# Properties predicted by machine learning for known or invented materials (not simulated directly)

With ML-r2SCAN with HSE06 band edges, we obtain for the Ge_P defect in Cd2Si2AsP3 (C2) (remark: further charges may be stable) a transition level above valence band (0/-1) of 0.66 eV.

Calculations on Ge on B's site in Sr2CaBN3 (P4/mmm) with ML-r2SCAN with HSE06 band edges (remark: further charges may be stable) yield a transition level above valence band (0/-1) of 0.43 eV.

Calculations on the I_Se defect in Zr2N2Se (P6_3/mmc) with ML-r2SCAN with HSE06 band edges (remark: further charges may be stable) yield a transition level above valence band (0/-1) of 1.57 eV.

With ML-r2SCAN+rVV10 with HSE06 band edges, we obtain for Al on Sn's site in Ag2CdSnSeS3 (Cm) (remark: further charges may be stable) a transition level above valence band (0/-1) of 0.06 eV.

With ML-r2SCAN+rVV10 with HSE06 band edges, we obtain for the N_S defect in ZnGeSiS4 (P2_1/m) (remark: further charges may be stable) a transition level above valence band (0/-1) of 0.69 eV.

Calculations on the Be_P defect in Cs3BeZnGa3P7 (Fmm2) with ML-r2SCAN+rVV10 with HSE06 band edges (remark: further charges may be stable) yield a transition level above valence band (0/-1) of 0.78 eV.

With ML-r2SCAN+rVV10 with HSE06 band edges, we obtain for the Co_Cd defect in beryllium cadmium sulfide (BeCd3S4) (Pmn2_1) (remark: further charges may be stable) a transition level above valence band (0/-1) of 2.68 eV.

Calculations on the P_Se defect in Cu2MgSiTeSe3 (Cm) with ML-HSE06 (remark: further charges may be stable) yield a transition level above valence band (0/-1) of 0.40 eV.

With ML-r2SCAN with HSE06 band edges, we obtain for the Li_Zn defect in calcium zinc arsenide (CaZn2As2) (P-3m1) (remark: further charges may be stable) a transition level above valence band (0/-1) of 0.01 eV.

Calculations on the N_S defect in Cu2ZnSiTe3S (Cm) with ML-r2SCAN with HSE06 band edges (remark: further charges may be stable) yield a transition level above valence band (0/-1) of 0.02 eV.

With ML-HSE06, we obtain for I on Se's site in GdAgSe2 (R-3m) (remark: further charges may be stable) a transition level above valence band (0/-1) of 2.20 eV.

Calculations on the Cr_Sb defect in SbI3 (R-3) with ML-HSE06 (remark: further charges may be stable) yield a transition level above valence band (0/-1) of 1.08 eV.

Calculations on the As_i defect in potassium gallium arsenide (K3GaAs2) (P-1) with ML-HSE06 (remark: further charges may be stable) yield a transition level above valence band (0/-1) of 0.64 eV.

Calculations on V on O's site in GeV2O5 (C2/c) with ML-HSE06 (remark: further charges may be stable) yield a transition level above valence band (0/-1) of 1.99 eV.

Calculations on the B_Li defect in LiBC4O8 (Pnma) with ML-HSE06 (remark: further charges may be stable) yield a transition level above valence band (0/-1) of 4.60 eV.

With ML-HSE06, we obtain for the Ge_As defect in CsAs(PO4)2 (P-3) (remark: further charges may be stable) a transition level above valence band (0/-1) of 1.00 eV.

Calculations on B on C's site in C3H8S2 (P21/c) with ML-HSE06 (remark: further charges may be stable) yield a transition level above valence band (0/-1) of 2.30 eV.

Calculations on the Pd_Al defect in Al2Si2O7 (C2/c) with ML-DD-RSH-CAM (remark: further charges may be stable) yield a transition level above valence band (0/-1) of 5.25 eV.

Calculations on the V_Ba defect in barium strontium yttrium sulfide (BaSrY2S5) (P-3) with ML-HSE06 (remark: further charges may be stable) yield a transition level above valence band (0/-1) of 0.56 eV.

With ML-r2SCAN+rVV10 with HSE06 band edges, we obtain for the Fe_Ga defect in AgGaTeS (Cc) (remark: further charges may be stable) a transition level above valence band (0/-1) of 0.83 eV.

Calculations on the Ga_Sr defect in strontium gallium hafnium oxide (SrGa2Hf2O8) (P2_1/c) with ML-HSE06 (remark: further charges may be stable) yield a transition level above valence band (0/-1) of 3.35 eV.

Calculations on the Co_Mg defect in Sc-Mg-Rh-Sn compound ScMgRhSn (P4_3) with ML-r2SCAN with HSE06 band edges (remark: further charges may be stable) yield a transition level above valence band (0/-1) of 0.29 eV.

Calculations on Mo on Ti's site in PbTiO4 (Cmm2) with ML-r2SCAN with HSE06 band edges (remark: further charges may be stable) yield a transition level above valence band (0/-1) of 2.46 eV.

With ML-HSE06, we obtain for the Rh_Sb defect in YSbO4 (C2/c) (remark: further charges may be stable) a transition level above valence band (0/-1) of 1.66 eV.

With ML-r2SCAN+rVV10 with HSE06 band edges, we obtain for the Mg_Al defect in copper indium aluminum telluride (Cu2InAlTe4) (I-4) (remark: further charges may be stable) a transition level above valence band (0/-1) of 0.03 eV.

With ML-r2SCAN with HSE06 band edges, we obtain for the Te_S defect in Cu2CdSnSe3S (Cm) (remark: further charges may be stable) a transition level above valence band (0/-1) of 1.22 eV.

Calculations on the Nb_Hf defect in polar orthorhombic HfO2 (Pca2_1) with ML-PBE0 (remark: further charges may be stable) yield a transition level above valence band (0/-1) of 4.44 eV.

Calculations on Nb on W's site in W2MoSe6 (P-6m2) with ML-r2SCAN+rVV10 with HSE06 band edges (remark: further charges may be stable) yield a transition level above valence band (0/-1) of 0.11 eV.

With ML-r2SCAN with HSE06 band edges, we obtain for Al on Sn's site in K2Sn(NH2)6 (R-3) (remark: further charges may be stable) a transition level above valence band (0/-1) of 2.07 eV.

With ML-HSE06, we obtain for the C_Bi defect in potassium actinium bismuth selenide (K3Ac2BiSe6) (C2/m) (remark: further charges may be stable) a transition level above valence band (0/-1) of 1.45 eV.

Calculations on P on Ga's site in GaInP2 (P-4m2) with ML-r2SCAN with HSE06 band edges (remark: further charges may be stable) yield a transition level above valence band (0/-1) of 1.68 eV.

With ML-r2SCAN with HSE06 band edges, we obtain for the V_Zn defect in SrZnAsF (P2) (remark: further charges may be stable) a transition level above valence band (0/-1) of 0.06 eV.